Surrogate-model predictions

| Formula | Functional | Work of separation (WoS) [J m-2] |
|---|---|---|
| Ta6S(100)/MoP(10-11) interface | estimated r2SCAN+rVV10 | 3.68 |